Estimates for ideal, clean interfaces

Formula & Method & Remark & Work of separation W$_{sep}$ [J m-2] \\
\hline
MgGeN$_2$(010) with an Ir(100) overlayer & ML-estimated r²SCAN+rVV10 & this method failed a lab check: work of separation & 3.06 \\
Cs$_2$HgO$_2$(101) with a Bi(0001) overlayer & ML-estimated r²SCAN+rVV10 & this method failed a lab check: work of separation & 0.22 \\